Surrogate-model predictions

With ML-predicted r²SCAN+rVV10, we obtain for body-centered cubic tungsten(110) on top of calcium metaniobate (100) (remark: this method failed a lab check: work of separation) a W$_{sep}$ of 0.4 J/m².
With ML-predicted r²SCAN+rVV10, we obtain for nickel(111) on top of cubic gallium nitride (111)A (remark: this method failed a lab check: work of separation) a W$_{sep}$ of 4 J/m².
With ML-predicted r²SCAN+rVV10, we obtain for HfRu(110) on top of aluminum tantalate (010) (remark: this method failed a lab check: work of separation) a W$_{sep}$ of 2.4 J/m².
With ML-predicted r²SCAN+rVV10, we obtain for Fm-3m Li2S(111) on Cmc21 Cs2Se3(110) a W$_{sep}$ of 0.3 J/m².
Calculations on YAg(110) on top of ErMg(100) with ML-predicted r²SCAN+rVV10 yield a W$_{sep}$ of 2 J/m².
With ML-predicted r²SCAN+rVV10, we obtain for pentamolybdenum trisilicide (110) on top of RbHoSe$_{2}$(10$\bar{1}$1) (remark: this method failed a lab check: work of separation) a W$_{sep}$ of 1.3 J/m².
Calculations on P63/mmc WS2(0001) on Pnma MgB4(001) with ML-predicted r²SCAN+rVV10 yield a W$_{sep}$ of 0.6 J/m².
Calculations on the Pt$_{3}$Sn(111)–Ti-terminated orthorhombic perovskite-type calcium titanate (010) interface with ML-predicted r²SCAN+rVV10 (remark: this method failed a lab check: a work of adhesion's change between two substrates) yield a W$_{sep}$ of 1.3 J/m².